Output of a DFT surrogate

Task: estimate the ML-r2SCAN+rVV10 result for bilayer LuPS4 (remark: this method failed a lab check).
Answer: work of separation 0.23 J/m²

Q: What does ML-DFT (r2SCAN) give for a neutral O vacancy in Ag5InW4O16 (C2/c) (O-rich)?
A: The defect formation energy is 3.8 eV.

Task: estimate the ML-DFT (r2SCAN) result for a neutral N vacancy in La3NdSi4O5N6 (P213) (N-rich).
Answer: defect formation energy 4.5 eV

Q: What does ML-HSE06 + SOC give for InAs/Hg0.25Cd0.75S0.4375Se0.5625 on In0.75Al0.25As(001) (remark: this method failed a lab check)?
A: The electron barrier from the first layer into the second is 0.0 eV.

Q: What does ML-DFT (r2SCAN) give for Al3Mg in contact with amorphous Al2O3, with 2 interfacial O atoms per nm² (remark: a learned potential made the glass)?
A: The unrelaxed work of separation is 2.1 J/m².

Q: What does ML-DFT-PBEsol give for the (210) surface of V6InSb (Pm-3, cubic)?
A: The work function is 4.3 eV.

Task: estimate the ML-DFT (r2SCAN) result for Dy3Ni3GeSe3S (P6_3/mmc, hexagonal).
Answer: resistivity at 300 K 69 μΩ cm

Q: What does ML-HSE06 + SOC give for the Ge/Si0.21875Ge0.75Sn0.03125 heterojunction on Ge(001) (remark: this method failed a lab check)?
A: The hole barrier from the first layer into the second is 0.1 eV.

Task: estimate the ML-r2SCAN with HSE06's shift result for non-crystalline Ga–Si–Ge–O (20.6 at.% Ga, 9.6 at.% Si, 6.6 at.% Ge and 63.2 at.% O) (remark: a learned potential made the glass; this method failed a lab check).
Answer: estimated Tauc gap 4.1 eV

Q: What does ML-DFT (r2SCAN) give for the Ta–Nb antisite pair in K18TaNb2O9 (P-42_1m, tetragonal) (charge: 0)?
A: The energy to exchange two nearby atoms is 0.2 eV.

Q: What does ML-r2SCAN+rVV10 give for Si2O3(OH)2 (C2, monoclinic)?
A: The mean electron mass is 0.5 electron masses.

Task: estimate the ML-r2SCAN+rVV10 with HSE06 band edges result for cubic ZrN(100)/orthorhombic Sb2Se3(100), lattice match 2 (remark: this method failed a lab check).
Answer: electron barrier 0.2 eV

Q: What does ML-r2SCAN+rVV10 give for CoAl(110) on NiGe(111) (MnP structure) (remark: this method failed a lab check)?
A: The work of separation is 3.0 J/m².

Task: estimate the ML-DFT (r2SCAN) result for PdY3 (I-4, tetragonal).
Answer: estimated band gap 0.0 eV

Task: estimate the ML model of a dielectric-dependent hybrid + SOC result for the SrSnO3/LaScO3 heterojunction on KTa0.25Nb0.75O3(001) (remark: this method failed a lab check).
Answer: hole barrier from the first layer into the second -0.8 eV

Task: estimate the ML-r2SCAN+rVV10 result for fcc Cu(100) covered by cubic MgPd(110) (remark: this method failed a lab check).
Answer: work of separation 2.8 J/m²